P6$_3$/mmc Ti$_2$AlC(0001) on Pmn2$_1$ Ag$_3$AsS$_4$(010) by ML-r2SCAN+rVV10 with HSE06 band edges (remark: this method failed a lab check) -> Schottky barrier Φ$_p$ 0.8 eV
Pbcn Mo$_2$C(010) on Pmc2$_1$ ScAlN$_2$(100) [wurtzite (11-20)] by ML-r2SCAN+rVV10 with HSE06 band edges (remark: this method failed a lab check) -> Schottky barrier Φ$_p$ 2.5 eV
P2$_1$/m HfTe$_3$(001) on P4$_2$/mnm ZnSb$_2$O$_6$(100) by ML-r2SCAN+rVV10 with HSE06 band edges (remark: this method failed a lab check) -> Schottky barrier Φ$_p$ 3.0 eV
Im$\bar{3}$m Cr(111) on P4$_1$2$_1$2 TeO$_2$(101) by ML-r2SCAN+rVV10 with HSE06 band edges (remark: this method failed a lab check) -> Schottky barrier Φ$_p$ 2.6 eV
P63/mmc Zr(0001) on R-3 BiI3(0001) by ML-r2SCAN+rVV10 with HSE06 band edges (remark: this method failed a lab check) -> Schottky barrier Φ$_p$ 1.9 eV
I4/mcm Hf$_2$Si(101) on Pna2$_1$ BeSiN$_2$(100) by ML-r2SCAN+rVV10 with HSE06 band edges (remark: this method failed a lab check) -> Schottky barrier Φ$_p$ 3.4 eV
Im$\bar{3}$m Mo(110) on Pnma SrSnO$_3$(010) by ML-r2SCAN+rVV10 with HSE06 band edges (remark: this method failed a lab check) -> Schottky barrier Φ$_p$ 3.3 eV
R$\bar{3}$m PtCoO$_2$(01$\bar{1}$2) on P$\bar{4}$m2 Si$_3$Ge(112) [diamond structure (110)] by ML-r2SCAN+rVV10 with HSE06 band edges (remark: this method failed a lab check) -> Schottky barrier Φ$_p$ 0.4 eV
P4/mmm TiAl(110) on P4/nmm LaOBr(001), fit 2 by ML-r2SCAN+rVV10 with HSE06 band edges (remark: this method failed a lab check) -> Schottky barrier Φ$_p$ 4.1 eV
Fd$\bar{3}$m ZrMo$_2$(111) on Fm$\bar{3}$m CaO(100) by ML-r2SCAN+rVV10 with HSE06 band edges (remark: this method failed a lab check) -> Schottky barrier Φ$_p$ 4.0 eV
I4/mmm In(101) on R$\bar{3}$m LiRhO$_2$(10$\bar{1}$4) by ML-r2SCAN+rVV10 with HSE06 band edges (remark: this method failed a lab check) -> Schottky barrier Φ$_p$ 1.7 eV
Fm-3m Ag(110) on I-42d AgGaS2(101) by ML-r2SCAN+rVV10 with HSE06 band edges (remark: this method failed a lab check) -> Schottky barrier Φ$_p$ 1.2 eV
Fm$\bar{3}$m Cu(100) on Pm$\bar{3}$m Mg$_3$NF$_3$(100) by ML-r2SCAN+rVV10 with HSE06 band edges (remark: this method failed a lab check) -> Schottky barrier Φ$_p$ 3.2 eV
R$\bar{3}$m PtCoO$_2$(0001) on P2$_1$/c LaTaO$_4$(100) by ML-r2SCAN+rVV10 with HSE06 band edges (remark: this method failed a lab check) -> Schottky barrier Φ$_p$ 3.8 eV
P-6m2 NbN(10-10) on Cmce Bi2TeO6(110) by ML-r2SCAN+rVV10 with HSE06 band edges (remark: this method failed a lab check) -> Schottky barrier Φ$_p$ 2.7 eV
Fm-3m Ca(111) on P-3m1 CaMg2N2(0001) by ML-r2SCAN+rVV10 with HSE06 band edges (remark: this method failed a lab check) -> Schottky barrier Φ$_p$ 1.7 eV
Fm$\bar{3}$m TaN(100) on Cmcm CaPtO$_3$(010) by ML-r2SCAN+rVV10 with HSE06 band edges (remark: this method failed a lab check) -> Schottky barrier Φ$_p$ 2.0 eV
Pm$\bar{3}$m Ba$_3$SnO(110) on Fm$\bar{3}$m CrN(100) by ML-r2SCAN+rVV10 with HSE06 band edges (remark: this method failed a lab check) -> Schottky barrier Φ$_p$ 1.2 eV
I4/mmm Y2BiO2(001) on C2/c BiO2(001) by ML-r2SCAN+rVV10 with HSE06 band edges (remark: this method failed a lab check) -> Schottky barrier Φ$_p$ 2.1 eV
P6$_3$/mmc Ta$_4$AlC$_3$(0001) on P$\bar{3}$m1 BaMg$_2$As$_2$(10$\bar{1}$1) by ML-r2SCAN+rVV10 with HSE06 band edges (remark: this method failed a lab check) -> Schottky barrier Φ$_p$ 1.5 eV
I4/mmm VNi$_3$(101) on P$\bar{3}$m1 BaMg$_2$As$_2$(0001) by ML-r2SCAN+rVV10 with HSE06 band edges (remark: this method failed a lab check) -> Schottky barrier Φ$_p$ 1.3 eV
I4$_1$md TaP(001) on I4/mmm Ba$_2$HfS$_4$(001) by ML-r2SCAN+rVV10 with HSE06 band edges (remark: this method failed a lab check) -> Schottky barrier Φ$_p$ 2.5 eV
P6/mmm YGa2(11-20) on P-3m1 SnS2(0001) by ML-r2SCAN+rVV10 with HSE06 band edges (remark: this method failed a lab check) -> Schottky barrier Φ$_p$ 1.8 eV
Pnma TiSi(210) on P6$_3$mc AlN(10$\bar{1}$0), fit 2 by ML-r2SCAN+rVV10 with HSE06 band edges (remark: this method failed a lab check) -> Schottky barrier Φ$_p$ 3.0 eV